Estimated by a model fitted to DFT

| compound | method | remark | result |
|---|---|---|---|
| interface between Cr (110) and Si-ended Mo<sub>3</sub>Si (110) | ML-estimated r²SCAN+rVV10 | this method has passed no lab check, and failed one on pairs that react | work of separation (WoS) 4.3 J/m^2 |
| tetragonal NbP (103)/cubic Ca<sub>3</sub>SnO (110) junction | ML-estimated r²SCAN+rVV10 | this method failed a lab check: work of separation | work of interfacial separation 1.3 J/m^2 |
| tetragonal Ta<sub>3</sub>B<sub>2</sub> (110)/TiSi<sub>2</sub> (010) [Fddd] junction | ML-estimated r²SCAN+rVV10 | - | work of interfacial separation 4 J/m^2 |
| cubic La (110)/tetragonal Ir<sub>3</sub>Si (110) junction | ML-estimated r²SCAN+rVV10 | - | work of interfacial separation 4.5 J/m^2 |
| Cd(0001) on LiGaO2(010) (β-NaFeO2 structure) | ML-estimated r²SCAN+rVV10 | this method failed a lab check: a work of adhesion's change between two substrates | work of separation (WoS) 0.7 J/m^2 |
| TiSi<sub>2</sub> (111) [Fddd]/rhombohedral AlF<sub>3</sub> (01-12) junction | ML-estimated r²SCAN+rVV10 | this method failed a lab check: work of separation | work of interfacial separation 0.3 J/m^2 |
| I4/mcm SrS2(001) on P-4m2 CdZnTe2(112) [zincblende (110)] | ML-estimated r²SCAN+rVV10 | - | work of interfacial separation 0.6 J/m^2 |
| Pnma PtSi(100) on I4/mmm Gd2BiO2(101) | ML-estimated r²SCAN+rVV10 | - | work of interfacial separation 1.7 J/m^2 |